| formula | symmetry | functional | ω_p [eV] |
|---|---|---|---|
| CaZr3 | Cmcm, orthorhombic | ML-DFT-r2SCAN | 2.44 |